cubic rubidium orthosilicate (Rb4SiO4) [No. 215], (100) slab
functional: ML-r²SCAN+rVV10
VBM depth below vacuum: 2.38 eV

ZrIr2/ZnTe(001) Schottky contact
functional: ML-DFT (r2SCAN)
interface energy per unit area: 0.92 J/m^2

monoclinic H4 Mn3 N2 O2 [No. 15]
functional: ML-DFT (r2SCAN)
high-frequency dielectric constant ε∞ (r2SCAN): 5.73

cubic Ge1 Hf1 Pt1 [No. 216], Sb-for-Ge substitution (Sb_Ge)
functional: ML-hybrid DFT (HSE06)
remark: further charges may be stable
(0/-) defect level above the top of the valence band: 1.61 eV